These calculated values have been blurred a little, so none is exact

## AlAs (space group F-43m), v_As-mediated Se_As diffusion, zinc-blende, charge state -2
approximate r²SCAN results
energy barrier for three-dimensional migration: 2.84 eV

## SiC (space group P63mc), Ga migration by the vacancy mechanism, 4H, on Si's site, paired with a vacancy of Si, charge -1, unpaired electrons: 2
approximate r²SCAN results
migration energy for two-dimensional diffusion in the (0 0 1) plane: 4.64 eV